Surrogate-model predictions

Hf0.5Zr0.5O2 in hafnia's polar orthorhombic form, with Hf and Zr in alternate (001) planes, As on Hf's site next to a vacancy of Zr by ML-predicted HSE06 (remark: shallow levels aren't counted) -> +1/0 charge-state transition energy above the VBM 1.36 eV
2H-WS2, Si on W's site next to Si on W's site by surrogate HSE06 -> energy lowering upon pairing, Si_W(0) + Si_W(0) → Si_W–Si_W(0) 0.21 eV
3C-SiC, mobile interstitial Re carrying total charge +1 by ML-estimated HSE06 -> long-range migration barrier 2.31 eV
ZrO2 (P21/c), interstitial Na diffusion, monoclinic, charge +1 by surrogate r2SCAN -> migration energy 2.32 eV
diamond, extra C atom between lattice sites in the first coordination shell of substitutional Ni on the C site by ML-predicted HSE06 -> Fermi-level-dependent binding energy at the valence band's top 4.13 eV
quartz-type GeO2, O on Ge's site next to Zr on Ge's site by surrogate HSE06 -> binding energy (positive if they attract) (O_Ge(0) + Zr_Ge(0) → O_Ge–Zr_Ge(0)) 1 eV
wurtzite ZnO, extra K atom between lattice sites directly beside a single Cu atom replacing Zn by ML-HSE06 (remark: shallow levels aren't counted) -> ε(+1/0) referenced to the valence band edge 1.87 eV
BN (F-43m), Ca at a site normally held by B adjacent to Se occupying one N site by ML-estimated HSE06 -> energy lowering upon pairing, Ca_B(0) + Se_N(+1) → Ca_B–Se_N(+1) 0.83 eV